Compound & Space group & Case & Functional & c-axis lattice thermal conductivity [W/mK] \\
\hline
InPS$_4$ & P$\bar{4}$2c, no. 112 & for T = 300 K & ML-r2SCAN+rVV10 & 1.67 \\
Cu$_3$KTe$_2$ & C2/m, no. 12 & for T = 300 K & ML-r²SCAN & 0.47 \\